* Mn2Nd2O5 in P-1: ML-r²SCAN+U average elastic wave velocity v_m 3.04 km/s
* Mg8PtRu2 in Immm: ML-DFT (r2SCAN) average elastic wave velocity v_m 2.97 km/s
* O24Ti11V in P1: ML-r²SCAN+U average elastic wave velocity v_m 4.95 km/s
* IrMg4RhSi2 in P-6m2: ML-DFT (r2SCAN) average elastic wave velocity v_m 3.99 km/s
* Nb2In3Fe2Rh3 in Pmmn: ML-DFT (r2SCAN) average elastic wave velocity v_m 2.78 km/s
* La5Zr3 in P4/mmm: ML-DFT (r2SCAN) average elastic wave velocity v_m 2.02 km/s
* Ir2Nb2SiSn in Pm: ML-DFT (r2SCAN) average elastic wave velocity v_m 3.14 km/s
* Co3NiTa2 in R-3m: ML-DFT (r2SCAN) average elastic wave velocity v_m 3.09 km/s
* Br3CsNi in P63/mmc: ML-r²SCAN+U+rVV10 average elastic wave velocity v_m 1.59 km/s
* C8H8ClNO2 in P21: ML-r²SCAN+rVV10 average elastic wave velocity v_m 2.17 km/s
* CrNaO6Si2 in C2/c: ML-r²SCAN+U average elastic wave velocity v_m 5.29 km/s
* Ca2YO4 in Pna21: ML-r²SCAN+U average elastic wave velocity v_m 4.04 km/s
* AcLa3S7Ti in P63: ML-DFT (r2SCAN) average elastic wave velocity v_m 2.63 km/s
* Al5BiSr5 in I213: ML-DFT (r2SCAN) average elastic wave velocity v_m 2.69 km/s
* As2Rh2Sr in I4/mmm: ML-DFT (r2SCAN) average elastic wave velocity v_m 2.30 km/s
* Cu3GdNi4O12 in Cmcm: ML-r²SCAN+U average elastic wave velocity v_m 4.09 km/s
* Mg3ScSe4 in Cmmm: ML-DFT (r2SCAN) average elastic wave velocity v_m 3.48 km/s
* Fe2TiGa3 in P4/mmm: ML-DFT (r2SCAN) average elastic wave velocity v_m 3.37 km/s
* Al2BaTe4 in Cccm: ML-r²SCAN+rVV10 average elastic wave velocity v_m 2.02 km/s
* Ca4PdRh3 in Pmm2: ML-DFT (r2SCAN) average elastic wave velocity v_m 2.48 km/s
* Co3Pd6ReSc15V7 in I222: ML-DFT (r2SCAN) average elastic wave velocity v_m 3.07 km/s
* AsZr3 in Cmcm: ML-DFT (r2SCAN) average elastic wave velocity v_m 3.20 km/s
* FeHf2N3 in Immm: ML-DFT (r2SCAN) average elastic wave velocity v_m 4.04 km/s
* Ni8PtW2 in C2/m: ML-DFT (r2SCAN) average elastic wave velocity v_m 3.09 km/s
* CrO12TeW2 in P1: ML-DFT (r2SCAN) average elastic wave velocity v_m 3.61 km/s
* MoS3Sn in P21/m: ML-DFT (r2SCAN) average elastic wave velocity v_m 2.51 km/s
* C11CuF9N2O6P in P-1: ML-r²SCAN+rVV10 average elastic wave velocity v_m 1.95 km/s
* F2H10N11O2 in P-1: ML-r²SCAN+rVV10 average elastic wave velocity v_m 2.39 km/s
* C8H6N2 in P212121: ML-DFT (r2SCAN) average elastic wave velocity v_m 2.28 km/s
* Ba4Ca8P12Th3 in Pmmm: ML-DFT (r2SCAN) average elastic wave velocity v_m 3.05 km/s
* Ti3PdAl4 in P4/mmm: ML-DFT (r2SCAN) average elastic wave velocity v_m 4.32 km/s
* BiFe4V3 in P4/mmm: ML-DFT (r2SCAN) average elastic wave velocity v_m 2.63 km/s